Estimated by a model fitted to DFT

{"formula": "BPO₄ (100) [I4̄] covered by TiSi₂ (010) [Cmcm]", "xc": "ML-r2SCAN+rVV10", "remark": "this method failed a lab check: work of separation", "work of separation [J/m²]": 0.83}
{"formula": "CoSi (110) [P2₁3] covered by Zr₅Te₄ (100) [I4/m]", "xc": "ML-r2SCAN+rVV10", "work of separation [J/m²]": 1.35}
{"formula": "Ni₂Ge (001) [Pnma] covered by Pd₅B₂ (100) [C2/c]", "xc": "ML-r2SCAN+rVV10", "work of separation [J/m²]": 3.5}
{"formula": "ZnGa₂O₄ (100) [Fd3̄m] covered by YZn (111) [Pm3̄m]", "xc": "ML-r2SCAN+rVV10", "remark": "this method failed a lab check: work of separation", "work of separation [J/m²]": 3.32}
{"formula": "P-31m Ta2N(0001) on Fm-3m LaMg3(111)", "xc": "ML-r2SCAN+rVV10", "work of separation [J/m²]": 3.18}
{"formula": "I41/amd Sn(101) on Fm-3m LuS(100)", "xc": "ML-r2SCAN+rVV10", "work of separation [J/m²]": 1.23}
{"formula": "NbIr (101) [P4/mmm] covered by AuSn₄ (010) [Ccce]", "xc": "ML-r2SCAN+rVV10", "work of separation [J/m²]": 2.5}
{"formula": "Sc₄C₃ (110) [I4̄3d] covered by LiPb (101̄1) [R3̄m]", "xc": "ML-r2SCAN+rVV10", "remark": "this method failed a lab check: work of separation", "work of separation [J/m²]": 1.87}
{"formula": "GaAs (111)A [F4̄3m] covered by TiB₂ (0001) [P6/mmm]", "xc": "ML-r2SCAN+rVV10", "remark": "this method failed a lab check: work of separation", "work of separation [J/m²]": 3.37}
{"formula": "I4/mmm Gd2BiO2(101) on I4/m Ti5Te4(110)", "xc": "ML-r2SCAN+rVV10", "work of separation [J/m²]": 1.33}
{"formula": "Rb₃AuO (110) [Pm3̄m] covered by ZnSb (100) [Pbca]", "xc": "ML-r2SCAN+rVV10", "work of separation [J/m²]": 0.62}
{"formula": "P6/mmm ThIr5(10-10) on Fm-3m NbC(100)", "xc": "ML-r2SCAN+rVV10", "work of separation [J/m²]": 3.08}